Learned estimates of DFT results for real and hypothetical materials.

When the β-AlIn₀.₂₅Ga₀.₇₅O₃–β-AlIn₀.₅Ga₀.₅O₃ heterointerface on a (2̄01) β-Ga₂O₃ substrate is calculated with an ML model of a dielectric-dependent hybrid with spin–orbit coupling (remark: this method failed a lab check), the CBO (second layer relative to the first layer) is -0.33 eV. When BL NbS₂I₂ is calculated with ML-r2SCAN+rVV10 (remark: this method failed a lab check), the separation energy per unit area is 0.225 J m⁻². When NaGePd₆O₈ (space group R3m) is calculated with ML-r2SCAN, the electron-phonon resistivity at 300 K is 36.0 micro-ohm cm. We ran ML-r2SCAN on LaMnOSe₂ (space group C2/m) and found that its K0 is 83 GPa. We ran ML-r2SCAN+rVV10 on Ag₂ZrTe₃ (space group P3₂12) (remark: without LO-TO splitting) and found that its top zone-centre optical mode is 191 cm⁻¹. We ran ML-r2SCAN on BaSr2Ag9Sb2P4 (space group C2/m) and found that its predicted band gap is 0.00 eV. When YMg(100) deposited on Li₂Te(110), fit 2 is calculated with ML-r2SCAN+rVV10 (remark: this method failed a lab check), the work of separation per unit area is 0.91 J m⁻². We ran ML-r2SCAN on Nb2Mo4Zn3C3 (space group C2/c) and found that its heat of formation is -0.25 eV per atom.